# Output of a DFT surrogate for known or invented materials (not first-principles results)

| formula | functional | remark | formation energy [eV/atom] |
|---|---|---|---|
| a-Se0.85Si0.1Fe0.05 | ML-r2SCAN+rVV10 | a learned potential made the glass | -0.1 |
| a-Se0.68Lu0.32 | ML-r2SCAN+rVV10 | a learned potential made the glass | -1.5 |
| Co0.44Al0.37B0.19 metallic glass | ML-DFT (r2SCAN) | a learned potential made the glass | -0.2 |
| amorphous Si53La47 oxynitride with 42% N | ML-r2SCAN+rVV10 | a learned potential made the glass | -2.6 |
| amorphous Ta48Si24Hf18Al10 oxide | ML-r2SCAN+rVV10 | a learned potential made the glass | -3.1 |
| a-Te0.67Se0.16P0.11Sb0.06 | ML-r2SCAN+rVV10 | a learned potential made the glass | 0.1 |
| a-Se0.55As0.28Te0.17 | ML-r2SCAN+rVV10 | a learned potential made the glass | 0.0 |
| a-Zn0.7Mg0.24In0.06Ox | ML-r2SCAN+rVV10 | a learned potential made the glass | -1.8 |
| amorphous aluminum silicon scandium oxynitride (Al0.58Si0.21Sc0.21O0.642N0.642) | ML-r2SCAN+rVV10 | a learned potential made the glass | -2.3 |
| a-Se0.71As0.17Te0.12 | ML-r2SCAN+rVV10 | a learned potential made the glass | 0.0 |
| a-Fe0.57C0.23Si0.2 (mass density 2.698 g cm⁻³) | ML-r2SCAN+rVV10 | a learned potential made the glass | 0.3 |
| a-Se0.62As0.25Te0.13 | ML-r2SCAN+rVV10 | a learned potential made the glass | 0.0 |